Surrogate-model predictions

ML-hybrid DFT (HSE06) predicts that interstitial Mn next to interstitial Ni in θ-Al2O3 (C2/m) has a pairing energy (positive if bound) for Mn(i)•• + Ni(i)•• -> (Mn(i)–Ni(i))•••• of -1.58 eV. ML-estimated DFT (r2SCAN) predicts that P migration by the interstitial mechanism in ZnSe (F-43m) (zinc-blende, charge -1) has a migration barrier of 0.81 eV. ML-estimated hybrid DFT (HSE06) predicts that the Al–Ni complex (Al(Ga)–Ni(i)) in beta-gallium(III) oxide (C2/m) has a pairing energy (positive if bound) for Al(Ga)× + Ni(i)• -> (Al(Ga)–Ni(i))• of -0.02 eV. ML-estimated DFT (r2SCAN) gives Pd interstitial migration in zircon-type hafnium silicate (I41/amd) (3+ charge state) a migration barrier of 0.99 eV. ML-predicted hybrid DFT (HSE06) predicts that the F–Li complex (F(O)–Li(i)) in orthorhombic hafnia (HfO2) (Pca21) has a pairing energy (positive if bound) for neutral pair from neutral constituents of 0.84 eV. ML-estimated hybrid DFT (HSE06) gives the Si–Sn complex (Si(Al)–Sn(Al)) in wurtzite aluminum nitride (P63mc) a pairing energy (positive if bound) for p-type limit, EF = Ev of -0.5 eV. ML-predicted DFT (r2SCAN) predicts that Br migration by the interstitial mechanism in GaN (P63mc) (wurtzite, charge +3) has a migration barrier of 1.38 eV. ML-predicted DFT (r2SCAN) predicts that W migration by the vacancy mechanism in In2O3 (Ia-3) (bixbyite, on In's site, paired with a vacancy of In, charge 0) has a migration barrier of 3.34 eV. ML-estimated hybrid DFT (HSE06) predicts that the H–K complex (H(i)–K(i)) in zinc-blende gallium arsenide has a pairing energy (positive if bound) for neutral pair from neutral constituents of 1.58 eV. ML-predicted hybrid DFT (HSE06) gives the Be–Re complex (Be(Si)–Re(Si)) in β-silicon nitride a pairing energy (positive if bound) for Be(Si)′′ + Re(Si)× -> (Be(Si)–Re(Si))′′ of 0.3 eV. ML-hybrid DFT (HSE06) gives the Ag–Sn complex (Ag(Si)–Sn(Si)) in diamond cubic silicon a pairing energy (positive if bound) for Ag(Si)× + Sn(Si)× -> (Ag(Si)–Sn(Si))× of 0.29 eV. ML-hybrid DFT (HSE06) predicts that the Si–Cl complex (Si(Ga)–Cl(i)) in CuAu-I ordered GaInAs2 (compositionally ordered alloy) (remark: shallow levels aren't counted) has an E(2+/0) - E_VBM of 0.11 eV.